orthorhombic Y3MgSn2 in Pnma / ML-r2SCAN / plasma frequency ω_p: 1.68 eV
Y3Zn3Al2 in Cmcm / ML-r2SCAN / shear modulus of elasticity: 46.2 GPa
monoclinic MgCu2As2 in Cm / ML-r2SCAN / estimated band-gap energy: 0.00 eV
cubic Si2BiBO7 in Fd-3m / ML-r2SCAN / static ε_r: 20.3